| Compound | Space group | Method | Surface formation energy [J/m²] |
|---|---|---|---|
| MgTcB4(130) | Cmmm | ML-r2SCAN+rVV10 | 2.53 |